{"formula": "RhTi on amorphous SiO2", "xc": "ML-r²SCAN", "remark": "a learned potential made the glass; this method failed a lab check", "effective work function [eV]": 4.0}
{"formula": "As1 Ca2 N3", "sg": "C2/c", "case": "single Ca ↔ As site swap, charge: 0", "xc": "ML-r²SCAN", "energy cost of swapping two nearby atoms [eV]": 4.8}
{"formula": "a-Ge19As14Te65Se2 (at.%)", "xc": "ML-HSE", "remark": "a learned potential made the glass", "predicted energy gap excluding band tails [eV]": 1.3}
{"formula": "NaMgF3", "sg": "Pnma", "xc": "ML-r²SCAN", "effective mass (holes) [m0]": 10}
{"formula": "a-Al0.5Hf0.5O0.39N0.91/4H-SiC heterojunction", "xc": "ML-r2SCAN with hybrid band edges", "remark": "a learned potential made the glass; this method failed a lab check", "electron tunneling barrier [eV]": 0.0}
{"formula": "Dy1 F9 In2 O6 Se3 (113) surface", "sg": "P-4m2", "xc": "ML-r2SCAN+rVV10", "remark": "4f levels left out", "valence band maximum below the vacuum level [eV]": 7.6}
{"formula": "CaWO4(112) with an Au(111) overlayer", "xc": "ML-r2SCAN+rVV10 with HSE06 band edges", "electron injection barrier [eV]": 2.1}
{"formula": "intermetallic Os2TaAl", "sg": "P-3m1", "xc": "ML-r²SCAN", "formation enthalpy [eV/atom]": -0.5}
{"formula": "Au6 Ga10 La10 Pt1 Zn1", "sg": "P1", "case": "migration of the gallium interstitial, path: the easiest", "xc": "ML-r2SCAN on a learned potential's paths", "migration energy barrier [eV]": 0.6}
{"formula": "CaGa2As2(10-14)/orthorhombic BaTiO3(100) heterojunction", "xc": "ML-r2SCAN+rVV10 with HSE06 band edges", "valence band offset Ev(CaGa2As2) − Ev(BaTiO3) [eV]": 4.0}
{"formula": "LiCo4B4", "sg": "P321", "xc": "ML-r²SCAN", "electron-phonon resistivity at 300 K [micro-ohm cm]": 51}
{"formula": "amorphous Al84W16", "xc": "ML-r²SCAN", "remark": "a learned potential made the glass", "formation energy E_f [eV/atom]": 0.1}
{"formula": "intermetallic YPt2Pb (110) surface", "sg": "Fm-3m", "xc": "an ML model of the study of adsorption in HSE06+D4 (starting from r2SCAN+rVV10's structures)", "O* adsorption energy ΔE_ads (hybrid DFT, HSE06+D4) [eV]": -0.1}
{"formula": "calcium zinc nickel fluoride (CaZnNiF6)", "sg": "P42nm", "xc": "ML-r2SCAN+U", "remark": "without LO-TO splitting", "top zone-centre optical mode [cm^-1]": 517}
{"formula": "strontium tantalum lead oxide (Sr3Ta4Pb3O16)", "sg": "P21/m", "case": "(100) slab, from the bulk band edges", "xc": "ML-HSE", "valence band maximum below the vacuum level [eV]": 5.7}
{"formula": "bismuth zirconium oxide (Bi2ZrO5)", "sg": "P3", "xc": "ML-r2SCAN+rVV10", "electron band mass [m0]": 0.7}
{"formula": "a-Al0.57Si0.43O1.33N0.25", "xc": "an ML model of a learned potential", "density ρ [g/cm³]": 2.7}
{"formula": "a-Si0.8P0.2O2.1/Ge heterojunction", "xc": "ML-r2SCAN with hybrid band edges", "remark": "a learned potential made the glass; this method failed a lab check", "electron tunneling barrier [eV]": 4.4}
{"formula": "magnesium cadmium sulfide (MgCdS2)", "sg": "I-42d", "case": "(102) slab", "xc": "ML-r²SCAN", "valence band maximum below the vacuum level [eV]": 6.5}
{"formula": "rhombohedral LaAlO3(01-12)/ZnGa2O4(100) heterojunction", "xc": "ML-r2SCAN+rVV10 with HSE06 band edges", "valence band offset Ev(LaAlO3) − Ev(ZnGa2O4) [eV]": 1.3}
{"formula": "Si1 Te4 Zn2", "sg": "Amm2", "case": "temperature: 300", "xc": "ML-r²SCAN", "mean κ_lat at room temperature with no phonon–isotope scattering (r2SCAN phonon BTE) [W m⁻¹ K⁻¹]": 4}
{"formula": "β-In0.25Ga1.75O3/β-Al1.5Ga0.5O3 on β-Ga2O3(001)", "xc": "an ML model of a dielectric-dependent hybrid+SOC", "remark": "this method failed a lab check", "conduction band offset Ec(β-Al1.5Ga0.5O3) − Ec(β-In0.25Ga1.75O3) [eV]": 1.4}
{"formula": "α-In2Se3 monolayer (octahedral In down)/Pt3Sn(111)", "xc": "ML-r2SCAN+rVV10 with HSE06 band edges", "remark": "this method failed a lab check", "electron injection barrier [eV]": -0.3}
{"formula": "crystalline HfSr on an a-HfO2 substrate", "xc": "ML-r²SCAN", "remark": "a learned potential made the glass; this method failed a lab check", "effective work function [eV]": 3.3}